ML-r2SCAN+rVV10 gives hexagonal perovskite Ba5Ta4O15(0001) with a cubic CdSe(110) overlayer (remark: this method failed a lab check) a work of separation of 0.35 J/m².
ML-r2SCAN+rVV10 predicts that Fm-3m VN(100) on P-4m2 AlInAs2(100) [zincblende (110)] (remark: this method failed a lab check) has a work of separation of 0.78 J/m².
ML-r2SCAN predicts that a neutral lead vacancy defect (Vac_Pb) in CdPbTe2 (space group R-3m) (Pb-rich growth conditions) has a formation energy of 1.55 eV.
ML-r2SCAN predicts that a neutral oxygen vacancy defect (Vac_O) in WLa2O6 (space group P321) (O-rich growth conditions) has a formation energy of 5.60 eV.
ML-HSE06 gives Mo10H12N4O3 (space group P21) a predicted band gap of 0.28 eV.
ML-r2SCAN gives ZnTl4Mg2Si2SO8 (space group P21/c) a hole mass of 1.91 m_e.
ML-r2SCAN+rVV10 gives the monolayer WS2/Ta(110) interface a unrelaxed work of separation of 1.81 J/m².
ML-r2SCAN+rVV10 gives tetragonal Ca4As2O(101) with a hexagonal ScB2(10-11) overlayer (remark: this method failed a lab check) a work of separation of 1.31 J/m².
ML-r2SCAN with hybrid band edges gives amorphous Tm0.9Si0.1O1.33N0.15 on Ga2AsSb (remark: a learned potential made the glass; this method failed a lab check; 4f levels left out) an electron barrier of 2.41 eV.
ML-r2SCAN gives GdScAl2O6 (space group Pmc21) a bulk modulus of 216 GPa.
ML-PBEsol predicts that the (103) face of Ga7AuBa2 (space group P4mm) has a surface energy of 0.81 J/m2.
ML-HSE06+SOC gives the InGaAs (In content 18.75%)/Al0.6875Ga0.3125As0.75Sb0.25 heterojunction, (001) orientation, at the in-plane lattice constant of Al0.125Ga0.875P (remark: this method failed a lab check) a hole barrier from the first layer into the second of 0.00 eV.
ML-r2SCAN+rVV10 with HSE06 band edges predicts that hexagonal Sc5Si3(10-10) on a cubic Rb2Te(111) substrate (remark: this method failed a lab check) has an electron barrier of -0.06 eV.
ML-HSE06 gives lithium replacing germanium (Li_Ge) in CdGeAsP (space group I212121) (remark: further charges may be stable) a transition level above valence band (0/-1) of 0.19 eV.
an ML model of a dielectric-dependent hybrid+SOC gives β-Al1.5Ga0.5O3/β-Al1.25In0.25Ga0.5O3 on β-Ga2O3(−201) (remark: this method failed a lab check) an electron barrier from the first layer into the second of -0.42 eV.
an ML model of a dielectric-dependent hybrid+SOC gives the β-Al0.5In0.25Ga1.25O3/β-(Al0.75Ga0.25)2O3 heterojunction, (−201) orientation, at the in-plane lattice constant of β-Al0.25Ga1.75O3 (remark: this method failed a lab check) a hole barrier from the first layer into the second of 0.55 eV.
an ML model of the study of a defect (r2SCAN, against HSE06's band edges) gives interstitial H in ZnAu2SiTe4 (space group I-4) (remark: further charges may be stable) a defect's formation energy in mid-gap, under the growth that favours it of 1.51 eV.
ML-r2SCAN+rVV10 predicts that hexagonal Li3As(0001) with a cubic LiCl(100) overlayer (remark: this method failed a lab check) has a work of separation of 0.41 J/m².
ML-HSE06+SOC gives the AlGaSb (Al content 56.25%)/InAlAs (In content 75%) heterojunction, (001) orientation, at the in-plane lattice constant of In0.0625Ga0.9375As (remark: this method failed a lab check) a hole barrier from the first layer into the second of 0.80 eV.
ML-r2SCAN with HSE06's shift predicts that a-Bi-B-O (cation ratio Bi:B = 91:9) (remark: a learned potential made the glass; this method failed a lab check) has a predicted Tauc gap of 3.06 eV.
ML-r2SCAN predicts that Sm2Mg2Se5 (space group Pnma) has a formation energy of -1.85 eV/atom.
ML-HSE06 predicts that interstitial tellurium (Te_i) in Cs2Te2S (space group Cc) (remark: further charges may be stable) has a transition level above valence band (+1/0) of 0.48 eV.
ML-HSE06 predicts that the (100) face of LaBa2SbO6 (space group Pn-3) (from the bulk band edges) has an ionization energy of 5.44 eV.
ML-r2SCAN+rVV10 predicts that Ba2AgTlBr6 (space group R3) has a hole mass of 1.84 m_e.
ML-r2SCAN predicts that Cr3SnN (space group Cmcm) has a plasma energy in r2SCAN of 2.17 eV.
ML-r2SCAN with HSE06 band edges predicts that the GaSb(110)/NbAl3 interface (remark: this method failed a lab check) has an electron barrier of 0.31 eV.
ML-r2SCAN+rVV10 predicts that amorphous aluminum boron tantalum silicon oxide (B/(Al+B+Ta+Si) = 0.28, Ta/(Al+B+Ta+Si) = 0.12, Si/(Al+B+Ta+Si) = 0.04) (remark: a learned potential made the glass) has a Young's modulus of 107 GPa.
ML-r2SCAN+rVV10 predicts that PdBa3P4 (space group Immm) has a plasma frequency of 1.25 eV.
ML-r2SCAN predicts that Cu2RbH3S2O10 (space group P-1) has a hole mass of 11.3 m_e.
ML-r2SCAN+rVV10 with HSE06 band edges gives orthorhombic RuB2(001) on an orthorhombic SiSe2(010) substrate (remark: this method failed a lab check) an electron barrier of 0.59 eV.
ML-r2SCAN gives Ba2SeZn (space group Fm-3m) a predicted band gap of 0.00 eV.
ML-r2SCAN predicts that YO2CuSi2 (space group P-3m1) has a plasma frequency of 4.22 eV.